Task: estimate the ML-r²SCAN result for MgScTaCd4O9 (P21/c) (at 300 K).
Answer: lattice contribution to thermal conductivity in the isotopically pure limit 2.8 W/(m K)

Q: What does ML-r2SCAN+rVV10 give for Ce₂S₆Sn (C2/m) (at a temperature of 300 K)?
A: The lattice contribution to thermal conductivity in the isotopically pure limit is 4 W/(m K).

Task: estimate the ML-r2SCAN+rVV10 result for Y2Sc4Sn9Te18 (C2/m) (temperature: 300).
Answer: isotopically pure average lattice thermal conductivity at 300 K (r2SCAN, BTE) 0.8 W/(m K)

Q: What does ML-r²SCAN give for Ag₂CeLaO₂Te₂ (P4mm) (at a temperature of 300 K)?
A: The lattice contribution to thermal conductivity in the isotopically pure limit is 1.2 W/(m K).

Task: estimate the ML-r²SCAN result for Li2HgSiTe4 (Cm).
Answer: isotopically pure average lattice thermal conductivity at 300 K (r2SCAN, BTE) 0.9 W/(m K)

Q: What does ML-r²SCAN give for AsCaO₆P (P3m1)?
A: The isotopically pure average lattice thermal conductivity at 300 K (r2SCAN, BTE) is 15 W/(m K).

Task: estimate the ML-r²SCAN result for C₄H₂KN₅O₆ (P2₁/c) (at a temperature of 300 K).
Answer: lattice contribution to thermal conductivity in the isotopically pure limit 1.0 W/(m K)

Task: estimate the ML-r²SCAN result for La₄O₉Sc₂ (P1).
Answer: isotopically pure average lattice thermal conductivity at 300 K (r2SCAN, BTE) 2.2 W/(m K)

Task: estimate the ML-r2SCAN+rVV10 result for KLaSe2 (P1) (at 300 K).
Answer: lattice contribution to thermal conductivity in the isotopically pure limit 2.0 W/(m K)

Task: estimate the ML-r²SCAN result for AgNbO₅Ti (Pnma) (at a temperature of 300 K).
Answer: lattice contribution to thermal conductivity in the isotopically pure limit 1.7 W/(m K)

Task: estimate the ML-r2SCAN+rVV10 result for Ga₃InSe₂Si₂ (P2₁/c) (temperature: 300).
Answer: isotopically pure average lattice thermal conductivity at 300 K (r2SCAN, BTE) 8 W/(m K)

Q: What does ML-r2SCAN+rVV10 give for Mg₃Na₂Te₄ (Ibam)?
A: The isotopically pure average lattice thermal conductivity at 300 K (r2SCAN, BTE) is 0.7 W/(m K).

Q: What does ML-r2SCAN+U give for NbO₅Sb₂ (C2/c) (at a temperature of 300 K)?
A: The lattice contribution to thermal conductivity in the isotopically pure limit is 2.6 W/(m K).

Task: estimate the ML-r2SCAN+rVV10 result for Cl₇SbZn (P1̄) (temperature: 300).
Answer: isotopically pure average lattice thermal conductivity at 300 K (r2SCAN, BTE) 0.6 W/(m K)

Task: estimate the ML-r²SCAN result for Br₃Cd₄ClO₈Sb₄ (Cc) (at a temperature of 300 K).
Answer: lattice contribution to thermal conductivity in the isotopically pure limit 0.9 W/(m K)

Q: What does ML-r²SCAN give for CdGeSeSn₃Te₄ (P3m1)?
A: The isotopically pure average lattice thermal conductivity at 300 K (r2SCAN, BTE) is 1.0 W/(m K).

Task: estimate the ML-r²SCAN result for HoLaO2S (P3m1) (temperature: 300).
Answer: isotopically pure average lattice thermal conductivity at 300 K (r2SCAN, BTE) 11 W/(m K)

Task: estimate the ML-r2SCAN+D4 result for Ge2Se3 (P-31m).
Answer: isotopically pure average lattice thermal conductivity at 300 K (r2SCAN, BTE) 3.1 W/(m K)

Task: estimate the ML-r²SCAN result for B₂Ba₂O₁₄Si₄Zn (I4̄2m) (at a temperature of 300 K).
Answer: lattice contribution to thermal conductivity in the isotopically pure limit 2.0 W/(m K)

Q: What does ML-r2SCAN+rVV10 give for Cs2Rb2As4PdPt (Amm2) (at 300 K)?
A: The lattice contribution to thermal conductivity in the isotopically pure limit is 0.5 W/(m K).

Q: What does ML-r2SCAN+U give for F₂MnO₄PPb (P2₁/c) (at a temperature of 300 K)?
A: The lattice contribution to thermal conductivity in the isotopically pure limit is 1.2 W/(m K).

Task: estimate the ML-r2SCAN+rVV10 result for C₈H₅CrNO₃ (P2₁/c) (at a temperature of 300 K).
Answer: lattice contribution to thermal conductivity in the isotopically pure limit 1.8 W/(m K)

Q: What does ML-r²SCAN give for O₈SnZr₃ (P1)?
A: The isotopically pure average lattice thermal conductivity at 300 K (r2SCAN, BTE) is 7 W/(m K).

Task: estimate the ML-r²SCAN result for BCdNaO₃ (P6̄) (at a temperature of 300 K).
Answer: lattice contribution to thermal conductivity in the isotopically pure limit 4 W/(m K)

Q: What does ML-r2SCAN+rVV10 give for S₂Sr₃Te (P3̄m1) (at a temperature of 300 K)?
A: The lattice contribution to thermal conductivity in the isotopically pure limit is 5 W/(m K).

Q: What does ML-r2SCAN+U give for MnO₆PtTe (P3̄1c) (at a temperature of 300 K)?
A: The lattice contribution to thermal conductivity in the isotopically pure limit is 13 W/(m K).

Task: estimate the ML-r2SCAN+rVV10 result for BeMgSSe (P3m1).
Answer: isotopically pure average lattice thermal conductivity at 300 K (r2SCAN, BTE) 28 W/(m K)

Q: What does ML-r²SCAN give for CoHfNbNiSi₂ (R3m) (temperature: 300)?
A: The isotopically pure average lattice thermal conductivity at 300 K (r2SCAN, BTE) is 25 W/(m K).

Task: estimate the ML-r2SCAN+rVV10 result for Rb₃S₂TaTe₂ (Fmm2) (temperature: 300).
Answer: isotopically pure average lattice thermal conductivity at 300 K (r2SCAN, BTE) 0.4 W/(m K)

Q: What does ML-r²SCAN give for F₆InNi (R3̄) (at a temperature of 300 K)?
A: The lattice contribution to thermal conductivity in the isotopically pure limit is 6 W/(m K).

Q: What does ML-r²SCAN give for ZnGa₂S₄ (zinc thiogallate) (Cccm)?
A: The isotopically pure average lattice thermal conductivity at 300 K (r2SCAN, BTE) is 11 W/(m K).

Q: What does ML-r2SCAN+U give for NiO₄Ra₃ (R3̄) (at a temperature of 300 K)?
A: The lattice contribution to thermal conductivity in the isotopically pure limit is 1.4 W/(m K).